Approximate values from a learned model (not calculations)

Calculations on P21/m Ir4Si5(001) on R-3c AlF3(11-20) with ML-r2SCAN+rVV10 (remark: this method failed a lab check) yield a work of separation per unit area of 0.76 J/m^2.